ML-DFT-r2SCAN gives a solid solution of aluminum in ruthenium at a temperature of 550 K a free energy of segregation to grain boundaries of -0.4 eV. ML-DFT-r2SCAN gives amorphous Y41Si38Ta21 oxide (remark: a learned potential made the glass) a formation energy of -3.3 eV/atom. ML-PBEsol+SOC gives Bi3Ba2 (Immm, no. 71) a resistivity at 300 K of 84 μΩ cm. ML-DFT-r2SCAN gives amorphous indium hafnium silicon oxide (Hf/(In+Hf+Si) = 0.18, Si/(In+Hf+Si) = 0.13) (remark: a learned potential made the glass) a static dielectric constant of 15. ML-r²SCAN on a learned potential's paths gives Pt migration by the interstitial mechanism in Fe3CoPt2 (P4/mmm) (path: the easiest) a migration barrier of 0.6 eV. ML-DFT-r2SCAN gives a neutral oxygen-site vacancy (V(O)) in Nb2Nd5O12 (P-1, no. 2) (O-rich) a defect formation energy of 5.9 eV. ML-DFT-HSE06 gives the (001) facet of HgCa2SrF8 (Pmmm, no. 47) (from the bulk band edges) an ionization potential of 8.4 eV. ML-r²SCAN+U gives the zinc–manganese anti-site defect pair in MnCoZn14O16 (P4/mmm, no. 123) (charge: 0) an energy to exchange two nearby atoms of -0.3 eV. ML-DFT-r2SCAN predicts that Ta2In12Si4Os3 (Cm, no. 8) has a plasma frequency of 2.1 eV. ML-DFT-HSE06 predicts that AlSrLiSi3As6 (P2_1, no. 4) has an estimated band gap of 1.5 eV. ML-HSE06+SOC predicts that the HgZnS (50% Hg)/HgZnSe (37.5% Hg) heterojunction, (110) orientation, at the in-plane lattice constant of GaAs (remark: this method failed a lab check) has an electron barrier from the first layer into the second of 0.1 eV. ML-DFT-PBEsol gives Ti5Ge2C3 (R-3m, no. 166) a shear modulus of 131 GPa. ML-DFT-HSE06 predicts that HfMgIBr3Cl2 (P-1) has an estimated band gap of 3.7 eV. ML-r²SCAN+rVV10 gives amorphous S61Ti39 oxynitride with 64% N (remark: a learned potential made the glass) a Young's modulus of 74 GPa. ML-DFT-r2SCAN gives amorphous magnesium silicon boron oxide (Si/(Mg+Si+B) = 0.31, B/(Mg+Si+B) = 0.21) (remark: a learned potential made the glass) a static dielectric constant of 6.8. ML-DFT-r2SCAN gives the strontium–magnesium anti-site defect pair in Ni9Mg2Sr (R-3m, no. 166) (charge: 0) an energy to exchange two nearby atoms of 0.9 eV. ML-r²SCAN+rVV10 gives HfN (100) grown on Pb2ZrTiO6 (110) [perovskite (100)] (remark: this method failed a lab check) a work of separation of 2.6 J/m². ML-r²SCAN+rVV10 gives Bi2TeS2 (R-3m, no. 166) (at 300 K) an isotopically pure lattice thermal conductivity of 1.8 W/(m K). ML-DD-r²SCANH with spin-orbit coupling gives Nd2Ge3O9 (P-1, no. 2) (remark: 4f levels left out) an estimated band gap of 6.2 eV. ML-DFT-r2SCAN gives HfCuAl (P-62m) a resistivity at 300 K of 45 μΩ cm. ML-DFT-r2SCAN predicts that a dilute Sn solute in Nb (Im-3m) has a heat of solution from its element of -0.8 eV. ML-DFT-r2SCAN gives Ga6IrCoBa2 (R-3m, no. 166) a shear modulus of 40 GPa. ML-DFT-r2SCAN predicts that BiZr4P (P1, no. 1) has a resistivity at 300 K of 89 μΩ cm. ML-r²SCAN+rVV10 predicts that a-S-C-N-Ca (29 at.% C, 16 at.% N and 7 at.% Ca, balance S, density 3.048 g/cm³) (remark: a learned potential made the glass) has a formation energy of 0.0 eV/atom.